| Compound | Method | Remark | Result |
|---|---|---|---|
| Pm-3m TiRu(110) on Pm-3m TmIn3(110) | ML-r²SCAN+rVV10 | this method failed a lab check | work of separation (WoS) 2.9 J/m2 |
| WC–F-terminated diamond(001) interface | ML-r2SCAN | - | interfacial energy -0.5 J/m2 |